Estimates for ideal, clean interfaces

We ran ML-estimated r2SCAN+rVV10 on the cubic PdAs2(111)/cubic AlSb(111)B interface (remark: this method failed a lab check: work of separation) and found that its W_sep is 1.71 J m⁻².
We ran ML-estimated r2SCAN+rVV10 on the tetragonal CuAl2(110)/cubic NbIr3(111) interface and found that its W_sep is 4.64 J m⁻².
When the rhombohedral RbHoO2(10-14)/trigonal Nd2O2S(0001) interface is calculated with ML-estimated r2SCAN+rVV10, the W_sep is 1.04 J m⁻².
We ran ML-estimated r2SCAN+rVV10 on the cubic YMg(110)/rhombohedral Bi4Se3(0001) interface and found that its W_sep is 2.34 J m⁻².
When the cubic CoSi2(110)/cubic SrTiO3(110) interface is calculated with ML-estimated r2SCAN+rVV10 (remark: this method failed a lab check: work of separation), the W_sep is 1.81 J m⁻².
We ran ML-estimated r2SCAN+rVV10 on the tetragonal PtS(001)/cubic SrO(100) interface and found that its W_sep is 0.52 J m⁻².
We ran ML-estimated r2SCAN+rVV10 on the hexagonal Pt2Si3(0001)/cubic Nb3Te(111) interface and found that its W_sep is 4.33 J m⁻².
When the hexagonal Os(10-11)/cubic Rb2Se(110) interface is calculated with ML-estimated r2SCAN+rVV10 (remark: this method failed a lab check: work of separation), the W_sep is 1.21 J m⁻².
We ran ML-estimated r2SCAN+rVV10 on the cubic Ni(110)/cubic SrHg(110) interface and found that its W_sep is 2.57 J m⁻².
When the W(110) [Im-3m]/tetragonal Zr2Si(101) interface is calculated with ML-estimated r2SCAN+rVV10, the W_sep is 4.56 J m⁻².
When the trigonal Ti2O(10-10)/SiO2(100) [I-42d] interface is calculated with ML-estimated r2SCAN+rVV10 (remark: this method failed a lab check: work of separation), the W_sep is 3.19 J m⁻².
When the tetragonal Cr5B3(112)/hexagonal NdGa2(10-11) interface is calculated with ML-estimated r2SCAN+rVV10, the W_sep is 3.54 J m⁻².
When the hexagonal Tc(0001)/orthorhombic Pd3S(001) interface is calculated with ML-estimated r2SCAN+rVV10, the W_sep is 3.29 J m⁻².
We ran ML-estimated r2SCAN+rVV10 on the cubic Nb(100)/trigonal ZrSe2(0001) interface (remark: this method failed a lab check: work of separation) and found that its W_sep is 2.21 J m⁻².
When the tetragonal PbBrF(001)/tetragonal Ca4As2O(001) interface is calculated with ML-estimated r2SCAN+rVV10, the W_sep is 0.28 J m⁻².
When Pm-3m PaIr3(100) on R-3m PtCoO2(01-12) is calculated with ML-estimated r2SCAN+rVV10, the W_sep is 3.29 J m⁻².